Estimated by a model fitted to DFT

Formula  Functional  Remark  Ideal work of separation [J/m^2]
R-3m Pt2Te3(0001) on Pm-3n Mo3Ge(100)  surrogate r2SCAN+rVV10  -  2.19
film of Rb2HgO2 (110) on MoO3 (100)  surrogate r2SCAN+rVV10  -  0.31
film of BiOI (001) on Cs2S3 (110)  surrogate r2SCAN+rVV10  -  0.21
film of RuAl (110) on LiBr (100)  surrogate r2SCAN+rVV10  this method failed a lab check: work of separation  0.51
film of Cs2S3 (110) on CdCl2 (0001)  surrogate r2SCAN+rVV10  -  0.19
film of hexagonal NbN (10-10) on PtCoO2 (01-12)  surrogate r2SCAN+rVV10  -  2.62
film of Ba3W2O9 (11-20) on RuAs2 (010)  surrogate r2SCAN+rVV10  -  0.36
film of Ni3P (110) on PdCu3 (110)  surrogate r2SCAN+rVV10  -  2.87
film of ThRh3 (100) on NiO (100)  surrogate r2SCAN+rVV10  this method failed a lab check: work of separation  2.23
film of Hf2S (0001) on Ta2N (0001)  surrogate r2SCAN+rVV10  -  4.67
film of Mo5Si3 (100) on NaI (100)  surrogate r2SCAN+rVV10  this method failed a lab check: work of separation  0.74
P4/mmm CuAu(001) on C2/m Ga2O3(100)  surrogate r2SCAN+rVV10  this method failed a lab check: work of separation  1.45
Pm-3m HoMg(100) on Fm-3m Al(110)  surrogate r2SCAN+rVV10  -  2.5
film of TiSi (210) on LaTe (100)  surrogate r2SCAN+rVV10  -  1.38
film of OsSb2 (110) on AgGaSe2 (101)  surrogate r2SCAN+rVV10  -  0.66
LiGaO2 (010) (β-NaFeO2 structure) with a Ce (001) overlayer  surrogate r2SCAN+rVV10  this method failed a lab check: a work of adhesion's change between two substrates  2.36